formula & space group & system & functional & remark & result \\
\hline
monoclinic Nb$_8$Al$_{20}$Pt$_5$Rh$_{15}$ & #13 & - & ML-r2SCAN & - & estimated bandgap energy 0.00 eV \\
InAlAs2 & R3m & C on As's site & ML-r²SCAN+rVV10 with HSE06 band edges & further charges may be stable & (0/−1) charge transition level above the VBM 0.04 eV \\
VS & P-6m2 & - & ML-r2SCAN & - & Drude plasma energy ħΩ_p 4.51 eV \\
NiZn/GaAs(100) stack & - & - & ML-r2SCAN & - & interfacial energy 0.99 J/m² \\
Al(111)/Li$_2$O(111) (antifluorite structure) & - & - & ML-r²SCAN+rVV10 & this method failed a lab check & interfacial cleavage energy 0.43 J/m² \\
cubic CsNbO$_3$ & #225 & - & ML-r2SCAN & - & r2SCAN-BTE orientationally averaged lattice thermal conductivity at 300 K in the isotopically pure limit 3.5 W/(m K) \\
MgZrCa17 & R3m & - & ML-r2SCAN & - & estimated bandgap energy 0.00 eV \\
Al0.1875Ga0.8125N/In0.3125Al0.4375Ga0.25N on Al0.4375Ga0.5625N(0001) & - & - & ML-HSE06 with spin–orbit coupling & this method failed a lab check & VBO (Al$_{0.1875}$Ga$_{0.8125}$N − In$_{0.3125}$Al$_{0.4375}$Ga$_{0.25}$N) -0.27 eV \\
SrSiO3 & C2/c & Sc on Sr's site & ML-r²SCAN with HSE06 band edges & further charges may be stable & (0/−1) charge transition level above the VBM 6.29 eV \\
IrGa/N-terminated diamond(110) stack & - & - & ML-r²SCAN with HSE06 band edges & this method failed a lab check & n-type barrier height 2.51 eV \\
RbSmSe2 & P42/n & - & ML-r2SCAN & - & modulus of rigidity (G) 20.4 GPa \\
amorphous Zr31La27Hf25Ti17 oxide & - & - & ML-r²SCAN+rVV10 & a learned potential made the glass & E$_{form}$ -3.68 eV per atom \\
orthorhombic Sr$_8$Mg$_2$NiPt & #44 & (110)-oriented surface & ML-r2SCAN & - & surface energy σ 0.44 J/m² \\
Fm-3m ZrO2(111) on R-3m KErTe2(10-14) & - & - & ML-r²SCAN+rVV10 & this method failed a lab check & work of separation (WoS) 0.67 J/m² \\
interface between largely disordered NiPb and a-HfO$_2$, with 4.5 interfacial O atoms per nm² & - & - & ML-r2SCAN & a learned potential made the glass & ideal work of separation with unrelaxed surfaces 1.73 J/m² \\
monoclinic Cs$_2$K$_6$Te$_{14}$Pd$_4$Pb$_3$ & #10 & - & ML-r²SCAN+rVV10 & - & effective mass of electrons 0.44 mₑ \\
In0.25Ga0.75P0.1875Sb0.8125/MgSe0.75Te0.25 on InAs(001) & - & - & ML-HSE06 with spin–orbit coupling & this method failed a lab check & CBO (MgSe$_{0.75}$Te$_{0.25}$ − In$_{0.25}$Ga$_{0.75}$P$_{0.1875}$Sb$_{0.8125}$) 0.61 eV \\
amorphous S$_{0.53}$Te$_{0.22}$Ti$_{0.2}$Ga$_{0.05}$ & - & - & ML-r²SCAN+rVV10 & a learned potential made the glass & density 3.85 g/cm³ \\
BaCu$_2$O$_2$(001) covered by InGaP$_2$(001) [zincblende (100)] & - & - & ML-r²SCAN+rVV10 & this method failed a lab check & work of separation (WoS) 1.62 J/m² \\
Ge–Ge$_{0.125}$Si$_{0.875}$ heterointerface, coherently strained to (110)-oriented Si$_{0.75}$Ge$_{0.25}$ & - & - & ML-HSE06 with spin–orbit coupling & this method failed a lab check & CBO (Si$_{0.875}$Ge$_{0.125}$ − Ge) -0.24 eV \\
monoclinic SrVAs$_2$O$_8$ & #14 & - & ML-HSE06 & - & estimated bandgap energy 3.97 eV \\
NiAl(110) on O-ended PtCoO2(0001) (delafossite structure) & - & - & ML-r²SCAN+rVV10 & this method failed a lab check & interfacial cleavage energy 3.34 J/m² \\
orthorhombic K$_4$Au$_7$Sn$_2$ & #26 & (230)-oriented surface & ML-r2SCAN & - & work function 3.11 eV \\
orthorhombic Mg$_3$Zn$_3$Rh$_{12}$Au$_2$ & #35 & - & ML-r2SCAN & without LO-TO splitting & top zone-centre optical mode 285 cm⁻¹ \\
SrCa3Sb8O24 & P-31m & - & ML-r²SCAN+rVV10 & - & bulk modulus 106 GPa \\
Hg0.125Mg0.875Te/In0.5Al0.5As0.4375Sb0.5625 on GaSb(001) & - & - & ML-HSE06 with spin–orbit coupling & this method failed a lab check & VBO (Hg$_{0.125}$Mg$_{0.875}$Te − In$_{0.5}$Al$_{0.5}$As$_{0.4375}$Sb$_{0.5625}$) -0.73 eV \\
monoclinic CuNiCr$_2$O$_8$ & #12 & (112)-oriented surface, from the bulk band edges & ML-r²SCAN+U & - & valence band maximum below the vacuum level 7.44 eV \\
triclinic B$_4$Ga$_{11}$ & #2 & neutral vacant boron site, μ_B at the B-rich limit & ML-r2SCAN & - & E$_{form}$ 0.97 eV \\
cubic BaSnO$_3$ & #221 & substitutional carbon impurity at the oxygen site & ML-HSE06 & further charges may be stable & (+1/0) charge transition level above the VBM 2.28 eV \\
tetragonal NdIr$_2$Ge$_2$ & #129 & - & ML-r2SCAN & - & bulk modulus 170 GPa \\
tetragonal Pt$_2$AuZn & #123 & neutral vacant zinc site, μ_Zn at the Zn-rich limit & ML-r2SCAN & - & E$_{form}$ 2.01 eV \\
Si0.46875Ge0.53125/Si0.96875Ge0.03125 on Si0.25Ge0.75(001) & - & - & ML-HSE06 with spin–orbit coupling & this method failed a lab check & VBO (Si$_{0.46875}$Ge$_{0.53125}$ − Si$_{0.96875}$Ge$_{0.03125}$) 0.24 eV \\